About these data: all values are estimated by a machine-learned model of the named method and are neither calculated nor measured. Some random noise has been added.

We consider a monovacancy with two As and two P substituted in its first shell in silicon-I (remark: all defects neutral), for which the ML-predicted DFT-HSE06 total binding energy is 7.4 eV.
The table lists the ML-predicted DFT-r2SCAN segregation energy (negative when the best interface site is more stable than a site inside the semiconductor) for an interface between HfSiO₄ and Si(100) containing the Ti_i defect (remark: an idealized interface; a learned potential made the glass) as 0.05 eV.
Based on ML-predicted DFT-HSE06, the binding energy Eb (energy cost of separating the pair) for neutral pair from neutral constituents for the Cl_Ge-Sᵢ complex in germanium (Ge) is estimated at 2.2 eV.
At the ML-predicted DFT-HSE06 level, the complex binding energy (neutral pair from neutral constituents, positive if bound) for a pair made of a beryllium-site vacancy and chlorine at the oxygen position in wurtzite beryllia (P6_3mc, hexagonal) is about 7.7 eV.
For F on Si's site next to interstitial Ta in diamond cubic Si (Fd-3m), the binding energy (positive if they attract) (between neutral defects) at the ML-predicted DFT-HSE06 level of theory is about 2.9 eV.
We consider one Pd atom in an interstitial position in the interfacial region of ScCu (relaxed from COD 1523972)/Si(100) (remark: an idealized interface), for which the ML-predicted DFT-r2SCAN interfacial dopant segregation energy is -1.69 eV.
For reference, the ML-predicted DFT-HSE06 binding energy for neutral defects (energy cost of separating the pair) for N on Ge's site next to interstitial Al in diamond-cubic Ge (Fd-3m) is 3.72 eV.
Turning to the Bi(0001)/Pd₂Si(0001) stack with 1.89 ML of Cl between the layers (remark: not checked against measurements), the ML-predicted DFT-r2SCAN relaxed interfacial work of separation amounts to 0.6 J/m2.
[ML-predicted DFT-HSE06] The pair binding energy for neutral defects (positive = bound) for B on Ge's site next to interstitial vanadium in zinc-blende SiGe (F-43m, an ordered alloy) is 1.2 eV.
In ML-predicted DFT-r2SCAN, the dopant segregation energy (positive if the dopant prefers the semiconductor interior to every interface site) associated with substitutional As sitting between the ZrO₁.₇₁N₀.₁₉ film and the SiGe₃(001) surface (remark: an idealized interface; a learned potential made the glass) is -0.3 eV.
Our ML-predicted DFT-HSE06 estimate of the binding energy (positive if they attract) (between neutral defects) for Y on Si's site next to interstitial vanadium in zinc-blende SiGe (F-43m, an ordered alloy) is 1.9 eV.
ML-predicted DFT-HSE06 Eb (neutral defects, isolated defects minus complex) for an interstitial Co atom neighboring a substitutional Mg impurity in α-germanium: about 1.3 eV.
The value we adopt for the ML-predicted DFT-r2SCAN dopant segregation energy of the Hf_i defect at the interface that Ge(100) forms with Hf₅Si₃ (remark: an idealized interface) is -3.27 eV.
If ML-predicted DFT-r2SCAN is used for Sn(100) in contact with W-ended WC(0001) across an interface containing O at 2/3 monolayer coverage (remark: not checked against measurements), the resulting film-substrate work of separation (including relaxation, with the impurity remaining on the surface where it is more stable) is 0.69 J/m2.
The predicted separation energy per unit area (after relaxation, impurity kept on the side that minimizes the energy) for an interface holding an amount of F equivalent to 0.28 ML between TiN(001) and NaCl(001) (remark: not checked against measurements), using ML-predicted DFT-r2SCAN, is 0.2 J/m2.
The binding energy (positive if they attract) (between neutral defects) for Sb on the O site adjacent to Na on the Ga site in beta-gallium oxide (#12), according to ML-predicted DFT-HSE06, is about 4.3 eV.
Method: ML-predicted DFT-HSE06; property: binding energy Eb for neutral defects (positive means attraction); structure: the yttrium–hafnium complex (Y_Ge–Hf_Si) in zinc-blende SiGe (compositionally ordered alloy); value: 2.6 eV.
Next is one Ag atom in an interstitial position held at a monovacancy with four B substituted in its first shell in Si (elemental silicon) (remark: all defects neutral), where ML-predicted DFT-HSE06 puts the interstitial-to-cluster binding energy at about 3.8 eV.
